an As4 Ba3 Cu2 Mg2(10-12) slab [P-3m1, No. 164] (from the bulk band edges) was studied in ML-HSE06 hybrid DFT, where its ionization energy equals 3.13 eV.
Within ML-r²SCAN+rVV10, monolayer α-In2Se3 (tetrahedral In down) contacted by Pd(100) is found to have a unrelaxed work of separation of 1.85 J/m².
Within ML-r²SCAN+rVV10, a ScAlN2(100) [Pmc21] [wurtzite (11-20)]/AgCuS(110) [Cmcm] stack, lattice match 2 (remark: this method failed a lab check) is found to have a work of separation of 1.41 J/m².
Within ML-r2SCAN meta-GGA, a Ga2 N8 Sc3 Y3(010) slab [P-1, No. 2] is found to have an ionization energy of 3.61 eV.
Within ML-r²SCAN with HSE06 band edges, a Mg-for-La substitution (Mg(La)) in As4 Cu1 La1 Th2 [I-42d, No. 122] (remark: further charges may be stable) is found to have a transition level above valence band (+1/0) of 0.01 eV.
O3 Sb1 Y3 [C2/m, No. 12] (evaluated at temperature T = 300 K) was studied in ML-r2SCAN meta-GGA, where its isotopically pure lattice thermal conductivity equals 2.48 W/(m K).
Within ML-r²SCAN+rVV10, amorphous Si0.81B0.19O0.131N1.182 (remark: a learned potential made the glass) is found to have a Young's modulus of 234 GPa.
NbPd3 on GaN(000-1) was studied in ML-r2SCAN meta-GGA, where its interface energy equals 1.45 J/m².
The Zr_Sn–Sn_Zr double antisite in Sn1 Zr3 [Pm-3n, No. 223] (charge: 0) was studied in ML-r2SCAN meta-GGA, where its energy to exchange two nearby atoms equals 1.32 eV.
Ba14Zr2TcO20 [I4/mmm] was studied in ML-r2SCAN meta-GGA (remark: without LO-TO splitting), where its top optical phonon equals 630 cm-1.
Within ML-r2SCAN meta-GGA, a B3 Ni1 Zr1(021) slab [Cmcm, No. 63] is found to have a work function of 4.32 eV.
The (100) surface of Si29C31 [Cm] (from the bulk band edges) was studied in ML-HSE06 hybrid DFT, where its ionization energy equals 6.23 eV.
Within ML-r²SCAN with HSE06's shift, amorphous Zr0.57Bi0.43O1.046N0.492 (remark: a learned potential made the glass; this method failed a lab check) is found to have an estimated Tauc gap of 2.78 eV.
Within ML-r²SCAN+rVV10 with HSE06 band edges, monolayer SnO contacted by HfN(100) (remark: this method failed a lab check) is found to have an electron barrier of 1.26 eV.
the β-AlInxGa1−xO3 (x = 0.5)/β-Al1.5In0.25Ga0.25O3 heterojunction (substrate: β-Al1.25In0.25Ga0.5O3(−201)) was studied in an ML model of a dielectric-dependent hybrid+SOC (remark: this method failed a lab check), where its electron barrier from the first layer into the second equals 0.75 eV.
The P_Mg–Mg_P double antisite in Mg6 N1 P3 [Ia-3, No. 206] (charge: 0) was studied in ML-r2SCAN meta-GGA, where its energy to exchange two nearby atoms equals 4.32 eV.
Within ML-G0W0 with spin-orbit coupling, Ca1 Cd1 O2 [Pnma, No. 62] is found to have an estimated band gap of 2.89 eV.
Within ML-r2SCAN meta-GGA, the (010) surface of AlGaO3 [Pcca] is found to have an ionization energy of 7.66 eV.
amorphous As24Ga5Se60Te11 was studied in an ML model of a learned potential, where its density equals 4.49 g/cm³.
Within ML-HSE06+SOC, the In0.0625Al0.9375As0.5P0.5/Ge heterojunction (substrate: Si0.25Ge0.75(110)) (remark: this method failed a lab check) is found to have an electron barrier from the first layer into the second of 0.12 eV.
C2 Mg1 O4 [P21/c, No. 14] (evaluated at temperature T = 300 K) was studied in ML-r²SCAN+U, where its isotopically pure lattice thermal conductivity equals 7.2 W/(m K).
Ge1 S3 Y4 [R-3m, No. 166] was studied in ML-DFT (PBEsol), where its shear modulus equals 52 GPa.
the BaTixGe1−xO3 (x = 0.5)/KxAg1−xNbO3 (x = 0.5) heterojunction (substrate: KSbO3(001)) was studied in an ML model of a dielectric-dependent hybrid+SOC (remark: this method failed a lab check), where its electron barrier from the first layer into the second equals -1.41 eV.
NiAu3 [P-43m] was studied in ML-r2SCAN meta-GGA, where its estimated band gap equals 0.00 eV.